film of C15 NdMg₂ (100) on tetragonal AcOCl (001) / ML-r²SCAN+rVV10 with HSE06 band edges (remark: this method failed a lab check; 4f levels left out) / electron barrier 0.9 eV
Fe-Zn compound Fe₃Zn in Pm3̄m, Fe_Zn–Zn_Fe double antisite, charge: 0 / ML-r²SCAN / energy to exchange two nearby atoms 0.4 eV
nickel technetium oxide NiTcO₄ in P6₃mc, (112̄0) face / ML-r²SCAN+U+rVV10 / ionization potential 6.3 eV
Ag3BiO3 in I41, (120) surface / ML-r²SCAN / surface energy 0.5 J/m2
Ca2MnPd2O8 in C2/m, (100) surface / ML-r²SCAN+U / ionization potential 3.5 eV
Pt-Ba compound Pt₂Ba₃ in P6₃/mmc, Pt_Ba–Ba_Pt double antisite, charge: 0 / ML-r²SCAN / energy to exchange two nearby atoms 4.1 eV
Cs4CuNiH12 in P2/m, (001) surface, from the bulk band edges / ML-HSE06 / ionization potential 3.7 eV
sodium calcium ytterbium chloride NaCaYbCl₆ in P3̄1c / ML-r²SCAN+rVV10 / hole mass 6 m_e